Estimated by a model fitted to DFT

{"formula": "rock-salt MgO", "case": "Sn on Mg's site next to a vacancy of O", "xc": "ML-predicted HSE06", "complex binding energy, Sn_Mg(+2) + v_O(0) → Sn_Mg–v_O(+2) [eV]": 1.62}
{"formula": "rutile SnO2", "sg": "P42/mnm", "case": "one Ga atom in place of a host Sn atom and substitutional As on the O site on neighbouring sites", "xc": "ML-HSE06", "binding energy (Fermi level at mid-gap) [eV]": 2.52}
{"formula": "Si-I", "case": "Cl_i interstitial next to an extra, interstitial lithium atom", "xc": "estimated HSE06", "reaction energy gain for Cl_i(0) + Li_i(+1) → Cl_i–Li_i(+1) [eV]": 0.36}
{"formula": "bixbyite In2O3", "case": "substitutional Lu on the In site immediately neighbouring a vacancy left by a missing In atom", "xc": "estimated HSE06", "binding energy for all-neutral constituents [eV]": 0.27}
{"formula": "zinc-blende GaAs", "case": "single Si atom replacing As adjacent to Ge on the Ga sublattice", "xc": "surrogate HSE06", "binding energy (Fermi level at mid-gap) [eV]": 0.58}
{"formula": "molybdenite (MoS2)", "sg": "P63/mmc", "case": "Hf replacing a Mo atom next to a Sn atom occupying a Mo site", "xc": "surrogate HSE06", "binding energy of the complex formed via Hf_Mo(-1) + Sn_Mo(0) → Hf_Mo–Sn_Mo(-1) [eV]": 0.26}
{"formula": "InGaZnO4", "sg": "P2/m", "case": "substitutional beryllium on the indium sublattice next to a lanthanum atom occupying a gallium site, an ordered alloy", "xc": "estimated HSE06", "association energy for Be_In(0) + La_Ga(0) → Be_In–La_Ga(0) [eV]": 0.83}
{"formula": "zinc-blende GaSb", "case": "Sn_Ga substitutional defect immediately neighbouring Cl at a site normally held by Sb", "xc": "surrogate HSE06", "reaction energy gain for Cl_Sb(0) + Sn_Ga(+1) + e⁻ → Cl_Sb–Sn_Ga(0) [eV]": 0.66}
{"formula": "ceria (CeO2)", "case": "antimony replacing a cerium atom beside aluminum replacing a cerium atom", "xc": "ML-estimated HSE06", "binding energy (positive if they attract) (between neutral defects) [eV]": 2.51}
{"formula": "zircon (ZrSiO4)", "case": "1NN complex of the Ag_Si substitutional defect with substitutional Ti on the Si site", "xc": "ML-estimated HSE06", "binding energy (positive if they attract) (Ag_Si(0) + Ti_Si(0) → Ag_Si–Ti_Si(0)) [eV]": 0.25}
{"formula": "zinc-blende ZnTe", "case": "nearest-neighbor pair of La substituting for Zn and a Ga atom occupying a Te site", "xc": "ML-predicted HSE06", "complex binding energy, Ga_Te(0) + La_Zn(+1) → Ga_Te–La_Zn(+1) [eV]": 0.47}
{"formula": "zinc-blende SiGe", "sg": "F-43m", "case": "Cu at an interstitial site immediately neighbouring the F_Ge substitutional defect, an ordered alloy", "xc": "ML-predicted HSE06", "energy lowering upon pairing, F_Ge(-1) + Cu_i(+1) → F_Ge–Cu_i(0) [eV]": 1.64}
{"formula": "polar orthorhombic HfO2", "case": "F_i defect and As on the Hf sublattice side by side", "xc": "surrogate HSE06", "complex binding energy, As_Hf(+1) + F_i(+1) → As_Hf–F_i(+2) [eV]": 0.25}
{"formula": "wurtzite AlN", "case": "Y at a site normally held by Al with a single Re atom replacing Al as its nearest neighbour", "xc": "estimated HSE06", "binding energy of the pair in charge state +1 [eV]": 0.2}
{"formula": "monoclinic ZrO2", "case": "Y on Zr's site next to interstitial Zr", "xc": "ML-HSE06", "binding energy (positive if they attract) (Fermi level at the conduction band's bottom) [eV]": 0.08}
{"formula": "HfSiO4", "sg": "I41/amd", "case": "Al_Hf-B_Hf pair", "xc": "ML-HSE06", "binding energy of the complex formed via Al_Hf(+1) + B_Hf(+1) → Al_Hf–B_Hf(+2) [eV]": 0.94}
{"formula": "bulk 2H-WS2", "case": "Se_S substitution next to the W vacancy", "xc": "ML-predicted HSE06", "neutral complex dissociation energy [eV]": 0.19}
{"formula": "4H-SiC", "sg": "P63mc", "case": "Bi in place of one Si atom beside an Al_Si substitution", "xc": "surrogate HSE06", "charge-conserving binding energy for Al_Si(-1) + Bi_Si(-1) → Al_Si–Bi_Si(-2) [eV]": -0.29}
{"formula": "β-Si3N4", "sg": "P63/m", "case": "nearest-neighbour configuration of Se substituting for N and In occupying one Si site", "xc": "estimated HSE06", "fixed-charge binding energy for In_Si(-1) + Se_N(-1) → In_Si–Se_N(-2) [eV]": -0.28}
{"formula": "bixbyite Y2O3", "case": "complex of a Ca_Y substitution and a Zn_Y substitution", "xc": "surrogate HSE06", "binding energy (positive if they attract) (Ca_Y(-1) + Zn_Y(-1) → Ca_Y–Zn_Y(-2)) [eV]": -0.08}
{"formula": "wurtzite GaN", "case": "Si-on-Ga substitution adjacent to the Lu-on-Ga substitution", "xc": "estimated HSE06", "complex binding energy for total charge +1 [eV]": 0.12}
{"formula": "α-quartz SiO2", "case": "first-neighbour pair formed by substitutional Sc on the Si site and P substituting for Si", "xc": "ML-HSE06", "neutral complex dissociation energy [eV]": 6.52}
{"formula": "wurtzite ZnO", "case": "1NN complex of Na occupying one Zn site with Lu on the Zn sublattice", "xc": "estimated HSE06", "pair binding energy at total charge 0 [eV]": 0.51}
{"formula": "alpha-Al2O3", "sg": "R-3c", "case": "Be_Al-Sn_Al complex", "xc": "ML-predicted HSE06", "equilibrium binding energy at mid-gap [eV]": 0.77}
{"formula": "β-Ga2O3", "case": "Ag_Ga-Ca_Ga pair", "xc": "surrogate HSE06", "stabilization energy of the pair in Ag_Ga(0) + Ca_Ga(-1) → Ag_Ga–Ca_Ga(-1) [eV]": 0.3}
{"formula": "rutile GeO2", "case": "W_Ge-V_Ge pair", "xc": "estimated HSE06", "binding energy (positive if they attract) (W_Ge(+2) + v_Ge(-1) → W_Ge–v_Ge(+1)) [eV]": 2.21}
{"formula": "zinc-blende InP", "case": "F at a P site next to a C atom at an interstitial site", "xc": "surrogate HSE06", "binding energy (positive if they attract) (Fermi level at mid-gap) [eV]": 1.66}
{"formula": "HfZrO4", "sg": "Pc", "case": "Ge on the Zr site paired with In in place of one Zr atom, an ordered alloy", "xc": "surrogate HSE06", "neutral complex dissociation energy [eV]": 0.39}
{"formula": "bulk 2H-WSe2", "case": "Te at a site normally held by Se adjacent to Zr substituting for W", "xc": "ML-estimated HSE06", "fixed-charge binding energy for Te_Se(0) + Zr_W(-1) → Te_Se–Zr_W(-1) [eV]": 0.08}
{"formula": "Si2N2O", "sg": "Cmc21", "case": "single Cl atom replacing N in the first coordination shell of As substituting for Si", "xc": "estimated HSE06", "binding energy (positive if they attract) (As_Si(-1) + Cl_N(-2) → As_Si–Cl_N(-3)) [eV]": 0.93}
{"formula": "anatase TiO2", "case": "complex of the K interstitial and a single N interstitial at nearest-neighbour separation", "xc": "surrogate HSE06", "energy released by the reaction K_i(+1) + N_i(-1) → K_i–N_i(0) [eV]": 0.34}
{"formula": "rhombohedral perovskite LaAlO3", "case": "chlorine interstitial next to a H_i interstitial", "xc": "ML-predicted HSE06", "defect-pair binding energy for Cl_i(-1) + H_i(+1) → Cl_i–H_i(0) [eV]": 0.75}